ML estimates for materials that may not exist:

At the ML-r2SCAN level, the (11-1) surface of RhGa2 (space group C2/m) shows a work function Φ of 4.44 eV.